Formula; Functional; Remark; Result
Ba0.5Pb0.5Hf0.25Ti0.75O3–PbSn0.25Ti0.75O3 heterointerface, (001) orientation, at the in-plane lattice constant of SrTiO3; an ML model of a dielectric-dependent hybrid with spin–orbit coupling; this method failed a lab check; conduction-band offset (PbSn0.25Ti0.75O3 minus Ba0.5Pb0.5Hf0.25Ti0.75O3) 0.09 eV
CaZr0.25Sn0.75O3–Ba0.5Sr0.5TiO3 heterointerface, (001) orientation, at the in-plane lattice constant of NdScO3; an ML model of a dielectric-dependent hybrid with spin–orbit coupling; this method failed a lab check; conduction-band offset (Ba0.5Sr0.5TiO3 minus CaZr0.25Sn0.75O3) -1.28 eV
β-AlGaO3–β-Ga2O3 heterointerface, (010) orientation, at the in-plane lattice constant of β-Al1.25In0.25Ga0.5O3; an ML model of a dielectric-dependent hybrid with spin–orbit coupling; this method failed a lab check; conduction-band offset (β-Ga2O3 minus β-AlGaO3) -1.12 eV
KTaO3–La0.5Y0.5ScO3 heterointerface, (001) orientation, at the in-plane lattice constant of YScO3; an ML model of a dielectric-dependent hybrid with spin–orbit coupling; this method failed a lab check; conduction-band offset (La0.5Y0.5ScO3 minus KTaO3) 2.68 eV